Machine-learning estimates, not calculations

* tantalum diboride (10$\bar{1}$1) [P6/mmm] on a dysprosium(10$\bar{1}$1) [P6$_3$/mmc] substrate: ML-r²SCAN+rVV10 work of separation (WoS) 3.22 J m⁻²
* thallium chloride (100) [Pm$\bar{3}$m] on a BiGaO$_3$(001) [Pcca] substrate: ML-r²SCAN+rVV10 work of separation (WoS) 0.34 J m⁻²
* iron platinum (100) [P4/mmm] on a tantalum disilicide (0001) [P6$_4$22] substrate: ML-r²SCAN+rVV10 work of separation (WoS) 4.43 J m⁻²
* palladium monotelluride (10$\bar{1}$0) [P6$_3$/mmc] on a dimolybdenum nitride (001) [I4$_1$/amd] substrate: ML-r²SCAN+rVV10 work of separation (WoS) 2.02 J m⁻²
* Ag$_3$Sn(021) [Pmmn] on a tin(101) [I4$_1$/amd] substrate: ML-r²SCAN+rVV10 work of separation (WoS) 1.28 J m⁻²
* titanium silicon carbide (0001) [P6$_3$/mmc] on a TiIr$_3$(110) [Pm$\bar{3}$m] substrate: ML-r²SCAN+rVV10 work of separation (WoS) 5.9 J m⁻²
* CaCd$_2$As$_2$(10$\bar{1}$1) [P$\bar{3}$m1] on a boron phosphide (110) [F$\bar{4}$3m] substrate: ML-r²SCAN+rVV10 work of separation (WoS) 0.68 J m⁻²
* vanadium diboride (10$\bar{1}$1) [P6/mmm] on a rhodium(110) [Fm$\bar{3}$m] substrate: ML-r²SCAN+rVV10 work of separation (WoS) 4.44 J m⁻²
* Nb$_2$Se$_3$(10$\bar{1}$) [P2$_1$/m] on a hafnium oxide (001) [P4$_2$/nmc] substrate: ML-r²SCAN+rVV10 (remark: this method failed a lab check: work of separation) work of separation (WoS) 0.37 J m⁻²
* Fm-3m LaSb(100) on P63/mmc Na3Sb(0001): ML-r²SCAN+rVV10 (remark: this method failed a lab check: work of separation) work of separation (WoS) 0.5 J m⁻²
* titanium aluminide (110) [P4/mmm] on a gallium antimonide (110) [F$\bar{4}$3m] substrate: ML-r²SCAN+rVV10 (remark: this method failed a lab check: work of separation) work of separation (WoS) 1.68 J m⁻²
* Im-3m Nb(111) on I41/amd Sn(100): ML-r²SCAN+rVV10 work of separation (WoS) 3.03 J m⁻²
* Ta$_2$Ni(101) [I4/mcm] on a La$_2$BiO$_2$(103) [I4/mmm] substrate: ML-r²SCAN+rVV10 work of separation (WoS) 2.34 J m⁻²
* Cu3Au(111) on NbO(110) (niobium monoxide structure): ML-r²SCAN+rVV10 (remark: this method has passed no lab check, and failed one on pairs that react) interfacial cleavage energy 2.99 J m⁻²
* MgAu(111) [Pm$\bar{3}$m] on a potassium magnesium hydride (110) [Pm$\bar{3}$m] substrate: ML-r²SCAN+rVV10 (remark: this method failed a lab check: work of separation) work of separation (WoS) 1.06 J m⁻²
* rubidium bromide (100) [Fm$\bar{3}$m] on a SrNiF$_6$(10$\bar{1}$0) [R$\bar{3}$m] substrate: ML-r²SCAN+rVV10 work of separation (WoS) 0.43 J m⁻²